Approximate values from a learned model for known or invented materials (not simulated directly):

We ran ML-HSE06 + SOC on In0.1875Al0.125Ga0.6875As0.8125P0.1875/Al0.875Ga0.125As0.6875Sb0.3125 on GaAs0.1875P0.8125(001) (remark: this method failed a lab check) and found that its VBO (In0.1875Al0.125Ga0.6875As0.8125P0.1875 relative to Al0.875Ga0.125As0.6875Sb0.3125) is -0.21 eV.
When Fr2PtH6 (space group Fm-3m, cubic) is calculated with ML-hybrid DFT (HSE06), the high-frequency relative permittivity is 2.85.
We ran ML-DD-RSH-CAM on Sb at the Pb position (Sb_{Pb}) in palmierite (potassium lead sulfate) (remark: further charges may be stable) and found that its (+/0) donor level above the valence band is 5.09 eV.
When Li6Zr2O7 (space group P-421m) is calculated with ML-DFT (r2SCAN), the electron effective mass m* is 1.03 mₑ.
We ran ML-r²SCAN with hybrid band edges on the amorphous Si0.8Hf0.2O1.71N0.19–InGaAs2 interface (remark: a learned potential made the glass; this method failed a lab check) and found that its conduction band offset (CBO, Si0.8Hf0.2O1.71N0.19 relative to InGaAs2) is 4.15 eV.
We ran ML-HSE06 + SOC on Al0.8125Ga0.1875N/In0.25Al0.3125Ga0.4375N on GaN(0001) (remark: this method failed a lab check) and found that its VBO (Al0.8125Ga0.1875N relative to In0.25Al0.3125Ga0.4375N) is -0.51 eV.
When glassy Si0.74Zr0.26O2 is calculated with ML-r²SCAN with HSE06's shift (remark: a learned potential made the glass; this method failed a lab check), the predicted Tauc gap is 5.94 eV.
We ran ML-r²SCAN+rVV10 on PbLi3Se3 (space group P6_3/mmc, hexagonal) and found that its predicted VBM–CBM gap is 0.00 eV.
We ran ML-hybrid DFT (HSE06) on the Ba3Er6TiO14 (20-21) surface (space group P-6m2, hexagonal) (from the bulk band edges) (remark: 4f levels left out) and found that its ionization potential is 5.50 eV.
When V3Ga2FeO12 (space group P2_1, monoclinic) is calculated with ML-HSEsol, the total (electronic + ionic) dielectric constant is 11.0.
When Sr6MgRhN6 (space group I-42m) is calculated with ML-DFT (r2SCAN), the rigidity modulus is 39.1 GPa.
We ran ML-DFT (r2SCAN) on Zr3CuN (space group Pm-3m, cubic) (remark: without LO-TO splitting) and found that its maximum zone-center phonon frequency (no LO-TO splitting) is 525 cm⁻¹.
We ran ML-DFT (r2SCAN) on K2ScSi4SnNO11 (space group P-1) and found that its electron effective mass m* is 0.57 mₑ.
We ran ML-DFT (r2SCAN) on W3Hf on top of amorphous Al2O3, with 4.5 O/nm² at the interface (remark: a learned potential made the glass) and found that its work of separation with slabs frozen at the interface geometry is 2.62 J m-2.
When the zirconium monobromide (0001) surface (space group R-3m, rhombohedral) is calculated with ML-r²SCAN+D4, the work function Φ is 3.71 eV.
We ran ML-r²SCAN+rVV10 with HSE06 band edges on monolayer WSi2N4 on Cu(110) (remark: this method failed a lab check) and found that its n-type Schottky barrier height is 0.46 eV.